Rough figures, taken from calculations and perturbed at random

m-HfO2, Y on Hf's site next to interstitial F; approximate HSE06 (remark: Y_Hf–F_i(0) can rearrange into a lower defect; the host may rearrange around Y_Hf–F_i(0); the host may rearrange around Y_Hf–F_i(-1); Y_Hf–F_i can rearrange into a lower defect); 0/-1 ionization level above the VBM: 0.32 eV